Estimates, from a fitted model

# ML-estimated longitudinal velocity [km·s⁻¹]; ML-estimated Debye characteristic temperature [K]
tetragonal Cu$_{2.84}$Ag$_{0.16}$SbSe$_{4}$ (I$\bar{4}$2m, No. 121) = 3.9, 230
Sr(HO)$_{2}$ = 4.3, 340
CuIn0.5P0.5Te2 = 3.4, 190